## Ca2MgSbAs (Cmc21, orthorhombic)
ML-r2SCAN+rVV10 shifted to the HSE06 gap results
zero-frequency electronic birefringence Δn(0): 0.044

## Rb5OBrCl2 (Immm, orthorhombic)
ML-r2SCAN+rVV10 shifted to the HSE06 gap results
zero-frequency electronic birefringence Δn(0): 0.0169

## Ge24H30N6O6S2 (P-1, triclinic)
ML-r2SCAN+rVV10 shifted to the HSE06 gap results
zero-frequency electronic birefringence Δn(0): 0.137

## Li2PbGeS4 (Cm, monoclinic)
ML-r2SCAN shifted to the HSE06 gap results
zero-frequency electronic birefringence Δn(0): 0.054

## TlCoCl6 (C2/m, monoclinic)
ML-r2SCAN+U+rVV10 shifted to the HSE06 gap results
zero-frequency electronic birefringence Δn(0): 0.233

## CaAlH5 (Pna21)
ML-r2SCAN shifted to the HSE06 gap results
zero-frequency electronic birefringence Δn(0): 0.035

## KBiU2O8 (C2/c, monoclinic)
ML-r2SCAN shifted to the HSE06 gap results
zero-frequency electronic birefringence Δn(0): 0.062

## PbY2Br8 (C2/m, monoclinic)
ML-r2SCAN+rVV10 shifted to the HSE06 gap results
zero-frequency electronic birefringence Δn(0): 0.105